Machine-learning estimates, not calculations

formula, case, functional, remark, transition level above valence band (0/-1) [eV]
polar orthorhombic HfO2, La on Hf's site next to W on Hf's site, ML-predicted HSE06, shallow levels aren't counted, 3.69